Estimates, from a fitted model

For each compound: ML-estimated lattice constant a [nm]; ML-estimated enthalpy of formation [eV/at.]; ML-estimated bulk modulus B [gigapascals]; ML-estimated Debye temperature [K]
YbAlRh2 (I4/mmm, tetragonal), 0.4561 -0.9 170 290
Ge(Cu3Se4)2 (R-3), 0.805 -0.21 66 230
Mg0.86Ni0.14Fe2O4 (Fd-3m), 0.865 -2.1 170 600
Y6BP2 (P-62m), 0.896 -0.9 73 330
Li2La2GeO2 (P-3m1, trigonal), 0.4328 -2.2 74 370
Hf0.2Nb0.8B2 (P6/mmm), 0.3151 -0.79 280 800
Dy6FeN2 (P-62m, hexagonal), 0.829 -0.8 80 260
LaNd4Ge4 (P4_12_12, tetragonal), 0.818 -0.9 66 250